# ML estimates for real and hypothetical materials (not first-principles results)

Li3Pd2Al4 in P-3m1, no. 164
functional: ML-r2SCAN, quasi-harmonic to first order
α_V/3 at 300 K (r2SCAN): 17.9 ppm/°C

Ga2Ge7 in Pmma, no. 51
functional: ML-r2SCAN, quasi-harmonic to first order
α_V/3 at 300 K (r2SCAN): 7.5 ppm/°C

TaP in P-6m2, no. 187
functional: ML-r2SCAN, quasi-harmonic to first order
α_V/3 at 300 K (r2SCAN): 5.0 ppm/°C

LaCoNiAs2 in P4/nmm, no. 129
functional: ML-r2SCAN, quasi-harmonic to first order
α_V/3 at 300 K (r2SCAN): 13.2 ppm/°C

LiPdIn4 in I4/mcm, no. 140
functional: ML-r2SCAN+rVV10, quasi-harmonic to first order
α_V/3 at 300 K (r2SCAN): 21.3 ppm/°C

CoFe2Se2S in Pmmn, no. 59
functional: ML-r2SCAN+rVV10
direction-averaged coefficient of linear thermal expansion (CLTE) at 300 K: 12.1 ppm/°C

Mg3V3Ir8Rh4 in P4/mmm, no. 123
functional: ML-r2SCAN
direction-averaged coefficient of linear thermal expansion (CLTE) at 300 K: 8.4 ppm/°C

Cs3VTe4 in Pnma, no. 62
functional: ML-r2SCAN+rVV10, quasi-harmonic to first order
α_V/3 at 300 K (r2SCAN): 29.7 ppm/°C

SrBiSe3 in P21/c, no. 14
functional: ML-r2SCAN, quasi-harmonic to first order
α_V/3 at 300 K (r2SCAN): 16.8 ppm/°C

CsBC8 in P63/mmc, no. 194
functional: ML-r2SCAN, quasi-harmonic to first order
α_V/3 at 300 K (r2SCAN): 7.6 ppm/°C

BeWN2 in R3m
functional: ML-r2SCAN, quasi-harmonic to first order
α_V/3 at 300 K (r2SCAN): 4.9 ppm/°C

YNi2B2N in I4/mmm, no. 139
functional: ML-r2SCAN
direction-averaged coefficient of linear thermal expansion (CLTE) at 300 K: 8.6 ppm/°C